Values estimated by a neural network for possibly hypothetical materials (not simulated directly).

CsKMgSnTe4 [C2/c]
functional: ML-HSE06
estimated electronic band gap: 1.75 eV

Y3Mo2N6 [I4/mmm], (100) surface
functional: an ML model of the study of adsorption in HSE06+D4 (starting from r²SCAN's structures)
ΔE_H* (HSE06+D4): -1.05 eV

Cu5Ga10Nd9S37Sn3 [Cc, #9]
functional: ML-r²SCANh
remark: 4f levels left out
estimated electronic band gap: 2.28 eV

amorphous Si55Zr25W20 oxide
functional: ML-r²SCAN
remark: a learned potential made the glass
dielectric constant κ (static): 7.21

ZnAs2 [I4122], (110) surface, from the bulk band edges
functional: ML-r²SCAN+rVV10
IP: 4.71 eV

Li/4H-SiC(0001) interface
functional: ML-r²SCAN
interface energy per unit area: 1.21 J/m²

Hf3Mo [P-6m2, #187], neutral vacancy on the hafnium sublattice (VHf), Hf-rich
functional: ML-r²SCAN
formation energy E_f: 2.74 eV

amorphous Cu88Al12 oxide
functional: ML-r²SCAN
remark: a learned potential made the glass
dielectric constant κ (static): 12.8

Ag2Br8CsTc [P-1, #2]
functional: ML-r²SCAN+rVV10
intraband plasma frequency: 0.97 eV

Td-WTe2(001)/hexagonal AuSn(10-11) interface
functional: ML-r²SCAN+rVV10
remark: this method failed a lab check
W_sep: 0.63 J/m²

HfInMgZn [Pmmm, #47]
functional: ML-r²SCAN
intraband plasma frequency: 4.74 eV

Sb3Ni/a-Al2O3
functional: ML-r²SCAN
remark: a learned potential made the glass; this method failed a lab check
effective work function: 4.70 eV